Compound & Theory & Interfacial separation [angstrom] \\
\hline
Al (111)/B-terminated HfB$_2$ (0001) (aluminium diboride type) & ML-r2SCAN+rVV10 & 1.99 \\
Pd(001) on AlPO4(10−12) (berlinite structure) & ML-r2SCAN+rVV10 & 1.83 \\
Y (0001)/HfSi$_2$ (111) (C49 type) & ML-r2SCAN+rVV10 & 1.77 \\
Os (0001)/BP (110) (zinc blende type) & ML-r2SCAN+rVV10 & 1.95 \\